Surrogate-model predictions

m-HfO2, Mo on Hf's site next to interstitial F
functional: ML-predicted HSE06
pair binding energy (Mo_Hf(+1) + F_i(-1) → Mo_Hf–F_i(0)): 0.37 eV